A machine-learned model estimated all of the following values to approximate the stated functional; they are not calculations or measurements. Some random noise has been added.

Note that the ML-HSE06 binding energy (separated minus paired, all defects neutral) for Ge on the Hf sublattice directly beside the Zn_i defect in hafnon, HfSiO4 is 2.6 eV.
Question: For WSi2(101) (molybdenum disilicide structure) coated with Ga(010), with a sheet density of 1.2e15 O atoms per cm² at the boundary (remark: not checked against measurements), what is the impurity-modified work of separation in ML-r2SCAN? Answer: 0.8 J/m2.
This section concerns Cu(001) on ZrO2-ended cubic perovskite-type BaZrO3(001) with O at 0.23 monolayer coverage between them (remark: this method failed a lab check: a work of adhesion's change between two substrates), whose relaxed work of separation in ML-r2SCAN+rVV10 is 1.1 J/m².
This section concerns Se occupying one Si site at the interface of SiGe(001) with an overlayer of Sc5Si3 (remark: an idealized interface), whose segregation energy (best interface site versus semiconductor bulk, negative values favour pile-up) in ML-r2SCAN is -3.33 eV.
The neutral complex binding energy obtained with ML-HSE06 for the 1NN complex of one Nb atom in an interstitial position with Cu occupying one Si site in silicon is 2.2 eV.
ML-HSE06 | the Al interstitial trapped by a vacancy whose nearest neighbours include one Sb in silicon (remark: all defects neutral) | incremental interstitial binding energy | 5.6 eV
With exchange and correlation described by ML-r2SCAN, the segregation energy per atom (most stable interface position minus a position inside the semiconductor) for an interface between YGa6 (relaxed from COD 1523759) and Si(001) containing an interstitial Zn atom (remark: an idealized interface) is -1.7 eV.
The ML-r2SCAN+rVV10 prediction for the separation energy per unit area (after relaxation, impurity kept on the side that minimizes the energy) of In(101) bonded to SrO(001) (rock salt structure) with Cl at a coverage of 1/3 ML in between (remark: this method failed a lab check: a work of adhesion's change between two substrates) is 0.7 J/m².
For the Au(001)/HfO2(-111) (baddeleyite structure) boundary decorated with 5.7 atoms/nm² of Mn (remark: not checked against measurements), the work of adhesion (energy per area to part the interface into relaxed surfaces, leaving the impurity where the energy is lower) at the ML-r2SCAN level of theory is about 0.9 J/m2.
[ML-r2SCAN+rVV10] The relaxed work of separation for Cu(111) bonded to Nb-ended NbB2(0001) (aluminium diboride structure) with Cl at an areal density of 12.0 nm^-2 in between (remark: this method has passed no lab check, and failed one on pairs that react) is 0.6 J/m2.
Question: For Ru(0001) on baddeleyite-type ZrO2(-111) with 1.4e15 Cr atoms per square centimetre trapped beneath the film (remark: this method failed a lab check: a work of adhesion's change between two substrates), what is the work of separation (relaxed, with the impurity staying on whichever surface gives the lower energy) in ML-r2SCAN+rVV10? Answer: 2.8 J/m2.
